formula; space group; case; functional; remark; result
Cs₄HgSb₂; R3̄m, rhombohedral; temperature: 300; ML-r2SCAN; -; r2SCAN-BTE orientationally averaged lattice thermal conductivity at 300 K in the isotopically pure limit 0.5 W/mK
amorphous Si34Al32Sr27Ti7 oxynitride with 8% N; -; -; an ML model of a learned potential; -; ρ_mass 3.2 g/cm3
Ba₃MnMo₂O₉; C2, monoclinic; -; ML-r2SCAN+U and HSE06; -; electronic part of the relative permittivity (εel) 5.6
GeC; R3m, rhombohedral; -; ML-r2SCAN; -; αV/3 at 300 K 3 ×10⁻⁶ K⁻¹
ScMn₆Ge₄; R3̄m, rhombohedral; -; ML-r2SCAN; -; E_form -0.3 eV atom⁻¹
bilayer of VNi₂Te₃; -; -; ML-r2SCAN+rVV10; this method failed a lab check; ideal work of separation 0.36 J/m2
YAcTe₃; R3m, rhombohedral; -; ML-r2SCAN+rVV10; -; incompressibility 28 GPa
glassy Pb-doped TeO₂ (24 cation % Pb); -; -; ML-r2SCAN+rVV10; a learned potential made the glass; energy of formation -1.1 eV atom⁻¹